Properties predicted by machine learning:

When Ce8BiSb7SeS7 (P-6m2) is calculated with ML-r2SCAN+rVV10, the E_form is -1.67 eV atom⁻¹.

We ran ML-HSE06 with spin–orbit coupling on a Si0.625Ge0.25Sn0.125/gallium phosphide heterostructure, strained to Ge (110) (remark: this method failed a lab check) and found that its barrier height for holes going from the first layer to the second layer is 0.58 eV.